Surrogate-model predictions

* monoclinic hafnium oxide, Be(Hf)–N(O) complex: surrogate DFT-HSE06 binding energy E_b for Be(Hf)• + N(O)•••• ⇌ (Be(Hf)–N(O))••••• (positive if bound) 3.62 eV
* 4H-SiC, Ga on Si's site next to Mn on C's site: estimated DFT-HSE06 (remark: shallow levels aren't counted) (0/-) defect level above the top of the valence band 2.25 eV
* α-Al2O3 (R-3c), Si on Al's site next to interstitial Cu: ML-predicted DFT-HSE06 binding energy E_b for Si(Al)• + Cu(i)• ⇌ (Si(Al)–Cu(i))•• (positive if bound) -0.18 eV
* TiO2 (titanium dioxide) (P4_2/mnm), migration of the Fe(Ti)–V(Ti) pair, rutile, triply negative: ML-DFT-r2SCAN migration barrier 1.91 eV
* beta-silicon nitride, Li(Si)–Ti(Si) complex: surrogate DFT-HSE06 (remark: shallow levels aren't counted) (0/-) defect level below the bottom of the conduction band 4.96 eV
* cubic boron arsenide (F-43m), Hf(B)–Ni(i) complex: ML-DFT-HSE06 binding energy E_b for n-type limit, E_F = E_c (positive if bound) 0.11 eV
* quartz (silica) (P3_221), F(O)–C(i) complex: surrogate DFT-HSE06 (remark: shallow levels aren't counted) (0/-) defect level above the top of the valence band 4.39 eV
* diamond cubic silicon, Co(i)–Li(i) complex: surrogate DFT-HSE06 (remark: shallow levels aren't counted) (+/0) defect level above the top of the valence band 1 eV
* beta-gallium oxide, Hf(Ga)–Se(O) complex: ML-DFT-HSE06 binding energy E_b for neutral pair from neutral constituents (positive if bound) -0.4 eV
* baddeleyite (zirconia), C(Zr)–O(i) complex: estimated DFT-HSE06 (remark: shallow levels aren't counted) (2+/+) defect level above the top of the valence band 1.01 eV
* SnO2 (P42/mnm), C migration by the interstitial mechanism, rutile, charge -2: ML-estimated DFT-HSE06 migration barrier 1.83 eV
* diamond-cubic Ge (Fd-3m), C on Ge's site next to Mn on Ge's site: ML-estimated DFT-HSE06 (remark: shallow levels aren't counted) (+/0) defect level above the top of the valence band 0.06 eV
* HfSiO4 (I41/amd), Be on Hf's site next to Zn on Si's site: surrogate DFT-HSE06 binding energy E_b for Be(Hf)• + Zn(Si)• ⇌ (Be(Hf)–Zn(Si))•• (positive if bound) 1.09 eV
* zincite (zinc oxide), La(Zn)–C(i) complex: ML-estimated DFT-HSE06 binding energy E_b for La(Zn)• + C(i)× ⇌ (La(Zn)–C(i))• (positive if bound) 0.24 eV
* CaF2 (calcium fluoride) (Fm-3m), Ni interstitial migration, fluorite-type, singly positive: surrogate DFT-HSE06 migration barrier 1.59 eV
* zinc-blende ZnTe, Nb(Zn)–Y(Zn) complex: ML-estimated DFT-HSE06 binding energy E_b for Nb(Zn)• + Y(Zn)• ⇌ (Nb(Zn)–Y(Zn))•• (positive if bound) -0.12 eV
* rock-salt magnesium oxide, Be replacing Mg complexed with interstitial vanadium: ML-predicted DFT-HSE06 binding energy E_b for Be(Mg)× + vanadium(i)× ⇌ (Be(Mg)–vanadium(i))× (positive if bound) 1.57 eV
* zinc-blende aluminum arsenide, Ba(Al)–H(i) complex: estimated DFT-HSE06 binding energy E_b for neutral pair from neutral constituents (positive if bound) 1.97 eV
* Cu2O (Pn-3m), Li on Cu's site next to interstitial H: surrogate DFT-HSE06 binding energy E_b for n-type limit, E_F = E_c (positive if bound) 0.21 eV
* wurtzite gallium nitride, C(Ga)–Y(Ga) complex: estimated DFT-HSE06 binding energy E_b for C(Ga)•• + Y(Ga)× ⇌ (C(Ga)–Y(Ga))•• (positive if bound) 0.79 eV
* w-aluminum nitride, Fe(Al)–Be(i) complex: ML-estimated DFT-HSE06 binding energy E_b for E_F = E_v + E_g/2 (positive if bound) 1.52 eV
* 2H-tungsten diselenide, Ga(W)–Nb(W) complex: ML-DFT-HSE06 binding energy E_b for neutral pair from neutral constituents (positive if bound) 0.51 eV
* ZrSiO4 (zirconium silicate) (I4_1/amd), Zn(Si)–Mn(i) complex: estimated DFT-HSE06 binding energy E_b for Zn(Si)× + Mn(i)••• ⇌ (Zn(Si)–Mn(i))••• (positive if bound) 2.6 eV
* InGaZnO4 (P2/m), F on O's site next to Te on O's site, an ordered alloy: ML-predicted DFT-HSE06 binding energy E_b for F(O)• + Te(O)•• ⇌ (F(O)–Te(O))••• (positive if bound) -0.31 eV